Estimates, from a fitted model

ML-estimated lattice constant a [Å]:
VFe(CaO$_{3}$)$_{2}$ (No. 99) 5.290
ZrPd$_{11}$V (No. 139) 6.70
KMgS$_{2}$O$_{7}$ (No. 166) 6.196
DyFe4Ge12 (Im-3) 7.53
Mn$_{0.97}$Nb$_{0.03}$ (No. 194) 5.616
Mn23Ir6 (Fm-3m) 4.973
Na$_{3}$Cs$_{3}$Tl$_{2}$F$_{12}$ (No. 230) 9.65
SrPGe$_{3}$ (No. 129) 6.155
Mo$_{3}$SiN (No. 113) 6.150
Sr$_{3}$NdCoReWO$_{12}$ (No. 166) 5.673
Sr$_{8}$CaMn$_{3}$O$_{16}$ (No. 227) 8.94
La$_{5}$Fe$_{4}$Cl$_{4}$ (No. 140) 5.626
Li$_{2}$InPd (No. 216) 6.39
PdGaSr (No. 198) 7.02
Li$_{8}$N$_{2}$S (No. 109) 5.926
Y$_{2}$NiO$_{4}$ (No. 138) 5.012